Machine-learning estimates for real and hypothetical materials

When BaMgSiTe3 in Pc is calculated with ML-r2SCAN+rVV10, the isotropic average of the lattice thermal conductivity tensor at 300 K without isotopic disorder (phonon Boltzmann equation, r2SCAN meta-GGA) is 0.51 W/(m·K).

When Ba3Fe2S6 in I4/mmm (at 300 K) is calculated with ML-r2SCAN+rVV10, the phonon thermal conductivity of the isotopically pure crystal is 2.43 W/(m·K).

When Cs2TiBr6 in Fm-3m (at 300 K) is calculated with ML-r2SCAN+rVV10, the phonon thermal conductivity of the isotopically pure crystal is 0.58 W/(m·K).

We ran ML-r2SCAN on ScBe3Zn3As3Se3S9 in P21/c (at 300 K) and found that its phonon thermal conductivity of the isotopically pure crystal is 3.3 W/(m·K).

We ran ML-r2SCAN on NaYSrWO6 in P21 (at 300 K) and found that its phonon thermal conductivity of the isotopically pure crystal is 2.26 W/(m·K).

We ran ML-r2SCAN on Ba2ThZn2As3O10 in C2/c (at 300 K) and found that its phonon thermal conductivity of the isotopically pure crystal is 1.33 W/(m·K).

We ran ML-r2SCAN+rVV10 on BaSrMgAsP in Cmc21 (at 300 K) and found that its phonon thermal conductivity of the isotopically pure crystal is 2.70 W/(m·K).

We ran ML-r2SCAN+rVV10 on LaPSeS3 in P1 (at 300 K) and found that its phonon thermal conductivity of the isotopically pure crystal is 1.51 W/(m·K).

When Mg4MnZnCd2S8 in Pmn21 is calculated with ML-r2SCAN+rVV10, the isotropic average of the lattice thermal conductivity tensor at 300 K without isotopic disorder (phonon Boltzmann equation, r2SCAN meta-GGA) is 9.2 W/(m·K).

When tungsten dinitride in P-1 is calculated with ML-r2SCAN, the isotropic average of the lattice thermal conductivity tensor at 300 K without isotopic disorder (phonon Boltzmann equation, r2SCAN meta-GGA) is 20.4 W/(m·K).

We ran ML-r2SCAN+rVV10 on BiInTe in P213 and found that its isotropic average of the lattice thermal conductivity tensor at 300 K without isotopic disorder (phonon Boltzmann equation, r2SCAN meta-GGA) is 1.54 W/(m·K).

When Al2GeTe in I-42d (at 300 K) is calculated with ML-r2SCAN, the phonon thermal conductivity of the isotopically pure crystal is 24.0 W/(m·K).

We ran ML-r2SCAN+rVV10 on SrSn2Se4 in R-3 (at 300 K) and found that its phonon thermal conductivity of the isotopically pure crystal is 0.86 W/(m·K).

When LiCuHgRuSe4 in P-1 is calculated with ML-r2SCAN+rVV10, the isotropic average of the lattice thermal conductivity tensor at 300 K without isotopic disorder (phonon Boltzmann equation, r2SCAN meta-GGA) is 1.30 W/(m·K).

When Al8O7Cl8 in P21/m (at 300 K) is calculated with ML-r2SCAN, the phonon thermal conductivity of the isotopically pure crystal is 4.8 W/(m·K).

We ran ML-r2SCAN on Na2Sr2Si2Mg3B4Se16 in I-42d (temperature: 300) and found that its isotropic average of the lattice thermal conductivity tensor at 300 K without isotopic disorder (phonon Boltzmann equation, r2SCAN meta-GGA) is 0.58 W/(m·K).

When BeAl2SiN4 in Pna21 (temperature: 300) is calculated with ML-r2SCAN, the isotropic average of the lattice thermal conductivity tensor at 300 K without isotopic disorder (phonon Boltzmann equation, r2SCAN meta-GGA) is 95 W/(m·K).

When Ba2S3O8 in P63mc (at 300 K) is calculated with ML-r2SCAN+U, the phonon thermal conductivity of the isotopically pure crystal is 0.82 W/(m·K).

When LaLuTi4O11 in Pc (at 300 K) is calculated with ML-r2SCAN, the phonon thermal conductivity of the isotopically pure crystal is 2.22 W/(m·K).

We ran ML-r2SCAN on Ca2OF5 in C2/m (at 300 K) and found that its phonon thermal conductivity of the isotopically pure crystal is 2.59 W/(m·K).

We ran ML-r2SCAN on Sc2HgS4 in Pnma and found that its isotropic average of the lattice thermal conductivity tensor at 300 K without isotopic disorder (phonon Boltzmann equation, r2SCAN meta-GGA) is 1.75 W/(m·K).

We ran ML-r2SCAN on GdSc3O6 in Pbca and found that its isotropic average of the lattice thermal conductivity tensor at 300 K without isotopic disorder (phonon Boltzmann equation, r2SCAN meta-GGA) is 4.1 W/(m·K).

When ScYWO6 in P-31c (at 300 K) is calculated with ML-r2SCAN, the phonon thermal conductivity of the isotopically pure crystal is 5.5 W/(m·K).

When CaAlGaTeSe3 in P1 (at 300 K) is calculated with ML-r2SCAN+rVV10, the phonon thermal conductivity of the isotopically pure crystal is 0.91 W/(m·K).

When Hg3TiSe4 in P-43m is calculated with ML-r2SCAN+rVV10, the isotropic average of the lattice thermal conductivity tensor at 300 K without isotopic disorder (phonon Boltzmann equation, r2SCAN meta-GGA) is 0.34 W/(m·K).

We ran ML-r2SCAN+rVV10 on At4S3 in R-3m (at 300 K) and found that its phonon thermal conductivity of the isotopically pure crystal is 0.94 W/(m·K).

We ran ML-r2SCAN on Li4Hf2O5 in P1 and found that its isotropic average of the lattice thermal conductivity tensor at 300 K without isotopic disorder (phonon Boltzmann equation, r2SCAN meta-GGA) is 6.0 W/(m·K).

We ran ML-r2SCAN on CaIn2Sb2O9 in C2/m (temperature: 300) and found that its isotropic average of the lattice thermal conductivity tensor at 300 K without isotopic disorder (phonon Boltzmann equation, r2SCAN meta-GGA) is 5.5 W/(m·K).

We ran ML-r2SCAN on yttrium oxytelluride in Fddd (at 300 K) and found that its phonon thermal conductivity of the isotopically pure crystal is 5.8 W/(m·K).

We ran ML-r2SCAN on Pr3O3(PO4) in C2/m (temperature: 300) and found that its isotropic average of the lattice thermal conductivity tensor at 300 K without isotopic disorder (phonon Boltzmann equation, r2SCAN meta-GGA) is 2.74 W/(m·K).

When Sr2Hg2O2SeS in P3m1 (at 300 K) is calculated with ML-r2SCAN, the phonon thermal conductivity of the isotopically pure crystal is 1.59 W/(m·K).

We ran ML-r2SCAN+U on MnGaNbO6 in P42nm (at 300 K) and found that its phonon thermal conductivity of the isotopically pure crystal is 9.3 W/(m·K).